ML-r2SCAN predicts that the (100) face of Y-Zn compound YZn in No. 65 has a ΔE_CO* (r2SCAN) of -2.26 eV.

ML-HSE06 gives triclinic calcium arsenate fluoride apatite(100) (from the bulk band edges) an ionization potential of 7.68 eV.

ML-r2SCAN predicts that a dilute Pd impurity in aluminium (Al) in No. 213 has an enthalpy of solution from the pure element of -1.60 eV.

ML-HSE06 gives Cl4NRbSb2(010) in No. 60 (from the bulk band edges) an ionization potential of 6.33 eV.

ML-r2SCAN gives a-Ge25Se59Ta16 (remark: a learned potential made the glass) a static dielectric constant ε0 of 12.8.

ML-r2SCAN predicts that Sr2Se5Al3 in P-4m2 has an ωp of 2.98 eV.

ML-r2SCAN gives niobium carbide (Nb3C2) in No. 12 a shear modulus G of 131 GPa.

ML-r²SCAN+rVV10 gives I4/mcm W5Si3(110) on Pnma Bi2S3(100) (remark: this method failed a lab check) an ideal work of separation of 2.04 J m-2.

ML-r2SCAN gives Rb2Na4O in P-6m2 an estimated bandgap of 0.00 eV.

ML-r2SCAN gives PaPt2Al in P63/mmc a shear modulus G of 54 GPa.

an ML model of the study of a defect (r²SCAN+rVV10, against HSE06's band edges) predicts that magnesium incorporated on the indium sublattice (MgIn) in ordered In0.75Al0.25As in No. 215 (remark: further charges may be stable) has an energy of formation of the defect with the Fermi energy at the gap centre, in the growth limit that favours it of 0.42 eV.

ML-DD-r²SCANH with spin-orbit coupling gives BiInS2Se3 in No. 62 an estimated bandgap of 1.40 eV.